Calculated results with some random noise added

approximate HSE06 predicts that the Ca_Hf-N_O pair in monoclinic HfO2 has a binding energy (positive if they attract) (Ca_Hf(-2) + N_O(+2) → Ca_Hf–N_O(0)) of 1.48 eV.